We used a machine-learned model to estimate what the named method would give for every value below; these are not calculations or measurements. Some random noise has been added.

Property: neutral complex binding energy; system: a defect pair in Sc2O3 (Ia-3) with the Al-on-Sc substitution next to P on the Sc sublattice; ML-estimated HSE06 value: about 0.44 eV.
Evaluating the defect-pair binding energy (all species neutral, positive for attraction) for crystalline InGaZnO4, with Ga and Zn ordered in rows with a single H atom replacing O sitting right next to a single Bi atom replacing In with ML-estimated HSE06 gives 1.8 eV.
If you need the pair binding strength (energy by which the neutral pair lies below its separate neutral constituents) for an extra Zr atom between lattice sites trapped at a vacancy on the O sublattice in Sc2O3, ML-estimated HSE06 gives 0.9 eV.
The binding energy (drop in energy from two distant neutral defects to one neutral pair) that ML-estimated HSE06 assigns to a single Fe atom replacing Y next to an extra Cu atom between lattice sites in bixbyite Y2O3 is 2.0 eV.
Here the pairing energy (isolated neutral defects minus neutral pair, positive if bound) for InGaAs2 with a vacancy on the Ga sublattice sitting right next to the Hf_Ga substitutional defect is given by ML-estimated HSE06 as 1.1 eV.
With exchange and correlation described by ML-estimated HSE06, the neutral binding energy (referenced to the two isolated neutral defects, positive if pairing is favoured) for the nearest-neighbour pair of a single N interstitial and As occupying one O site in SrTiO3 is 2.7 eV.
